A fitted model's guesses.

ML-HSE06 predicts that CsKSe₃ (P2₁/c, #14) has an estimated energy gap of 1.9 eV.
ML-r2SCAN+U gives Ga3ScO6 (C2/c) a modulus of elasticity in shear of 72 GPa.
ML-r2SCAN+rVV10 gives C₁₀H₁₇ON (P1, #1) (remark: without LO-TO splitting) a highest-frequency Γ mode without LO–TO splitting of 3193 cm^-1.
ML-HSE06 predicts that a (101̄0)-oriented Ba₄Ra₂Mg₂MnO₉ surface (P6₃/m, #176) (from the bulk band edges) has an IP of 2.9 eV.
ML-r2SCAN+U+rVV10 predicts that La₆MnV₂AgCl₁₉ (R3̄m, #166) has a conduction-band effective mass of 13 m_e.
ML-r2SCAN with HSE06's shift gives amorphous Ge30S19W18Se33 (remark: a learned potential made the glass; this method failed a lab check) an estimated optical band gap E_g from the Tauc plot of 1.5 eV.
ML-r2SCAN+rVV10 gives CoSi₂(111) covered by Ca₂ZnN₂(001) (remark: this method failed a lab check) a W_sep of 1.5 J/m2.
ML-r2SCAN+rVV10 predicts that AgZnBS₃ (Pna2₁, #33) has an estimated energy gap of 2.6 eV.
an ML model of a dielectric-dependent hybrid with spin–orbit coupling predicts that CaSnO3/BaHf0.25Ge0.75O3 on BaSn0.5Ti0.5O3(001) (remark: this method failed a lab check) has a valence band offset E_v(CaSnO₃) − E_v(BaHf₀.₂₅Ge₀.₇₅O₃) of -0.7 eV.
ML-r2SCAN+rVV10 predicts that W(110) on a baddeleyite-structured ZrO₂(111) substrate (remark: this method failed a lab check) has a W_sep of 1.9 J/m2.
ML-r2SCAN with HSE06 band edges gives Pt3Te4 on c-BN(110) (remark: this method failed a lab check) an E_c − E_F at the interface of 2.7 eV.
ML-r2SCAN+rVV10 with HSE06 band edges gives Sr(111) on a LiYF₄(101) substrate an E_c − E_F at the interface of 2.0 eV.
ML-r2SCAN gives HoMn6Ge6 (P6/mmm) a B_0 of 129 GPa.
ML-r2SCAN predicts that YScCuIn (F4̄3m, #216) has a modulus of elasticity in shear of 36 GPa.
ML-HSE06 predicts that a-Ta<sub>0.43</sub>Si<sub>0.31</sub>Mg<sub>0.14</sub>Sc<sub>0.12</sub>O<sub>1.57</sub>N<sub>0.3</sub> (remark: a learned potential made the glass) has an estimated band gap (tail states included) of 4.0 eV.
ML-r2SCAN+U and HSE06 gives BaMg₃Fe₃F₁₅ (P2₁/c, #14) an ε(0) of 8.
ML-HSE06 with spin–orbit coupling gives Ge0.875Sn0.125/Zn0.125Mg0.875S on Ge(110) (remark: this method failed a lab check) a valence band offset E_v(Ge₀.₈₇₅Sn₀.₁₂₅) − E_v(Zn₀.₁₂₅Mg₀.₈₇₅S) of 2.5 eV.
ML-r2SCAN+rVV10 gives Na2Sn11HgRh8 (Cmcm) a formation energy of -0.4 eV atom⁻¹.
ML-r2SCAN and HSE06 predicts that SnF3 (Im-3) has an ε(0) of 11.
ML-r2SCAN gives SrAl(BO₃)F₂ (P6̄2c, #190) an isotope-pure κ_ph at room temperature, averaged over directions (BTE, r2SCAN) of 1.8 W/(m·K).
ML-HSE06 with spin-orbit coupling where it matters, averaged at 300 K, over all directions gives TlIn₂GaSe₄ (I222, #23) a ⟨m_h*⟩ (HSE06) of 0.4 m_e.
ML-r2SCAN+rVV10 with HSE06 band edges predicts that NdMg₂(100) on a BeS(110) substrate (remark: this method failed a lab check; 4f levels left out) has an E_c − E_F at the interface of 1.1 eV.
ML-r2SCAN gives a-Si<sub>0.52</sub>Y<sub>0.33</sub>Sc<sub>0.15</sub>O<sub>1.39</sub>N<sub>0.25</sub> (remark: a learned potential made the glass) an energy of formation (E_form) of -3.0 eV atom⁻¹.
ML-r2SCAN+rVV10 predicts that LiTiSCl3 (P-31m) (remark: without LO-TO splitting) has a highest-frequency Γ mode without LO–TO splitting of 413 cm^-1.